Estimates, from a fitted model

Columns: ML-estimated band gap [eV]; ML-estimated thermal conductivity λ [W/(m K)]; ML-estimated static dielectric constant
MgN2SrZn: 2.2 3.96 16.7
K2SnAu2S0.8O3.2 [P-1]: 2.6 1.21 9.4
Tl3P0.1As0.9S3 [R3m]: 1.9 0.397 26.3
LiCr(SO4)2: 3.3 3.49 6.6
CsTl5Se3: 0.9 0.351 25.3
Fe1.56Ti0.44O3: 1.9 5.8 25.3
Ag2Tl4Si3TiO13: 2.6 1.12 15.0
Cl0.85I0.15: 2.7 0.74 5.2
Ba2InGaS5: 3.1 0.96 12.0
Cs2In0.3Sn0.7I5.91: 1.3 0.317 8.2
FeSI: 1.6 3.37 9.2
CaAl2O2S1.88Se0.12: 4.8 2.65 9.0
Cd4GeAs4: 0.56 1.58 18.6
BaAgF3: 4.4 1.19 13.4
Ti0.42Co0.58O2: 1.4 5.8 21.7
Cs3Sm(AsS4)2 [C2/c]: 2.3 0.71 9.6